A machine-learned model estimated all of the following values to approximate the stated functional; they are not calculations or measurements. Some random noise has been added.

The binding energy (energy released when two neutral defects form a neutral pair) obtained with surrogate HSE06 for the first-neighbour pair formed by Sb on the S sublattice and the Mo interstitial in bulk 2H-WS2 is about 2.80 eV.
Within surrogate HSE06, the defect-pair binding energy for one Cl atom in an interstitial position directly beside vanadium occupying one Cd site in CdTe (remark: all defects neutral) comes to 1.7 eV.
Within surrogate HSE06, the neutral complex binding energy for a single W adatom in the first coordination shell of the As-on-W substitution in monolayer WS2 comes to 3.2 eV.
In the case of one Bi atom in place of a host O atom and a single P atom replacing O in adjacent positions in the SnO (P4/nmm) lattice, the neutral-pair binding energy from surrogate HSE06 is about 0.5 eV.
In the case of the nearest-neighbour pair of Se at a site normally held by O and substitutional Sr on the La site in La2O3 (P-3m1), the defect binding energy (pair and separate parts all uncharged, positive means bound) from surrogate HSE06 is about 0.90 eV.
For the neutral-pair binding energy of the Ca_Sr substitutional defect and interstitial Mo on neighbouring sites in SrTiO3, surrogate HSE06 yields 1.8 eV.
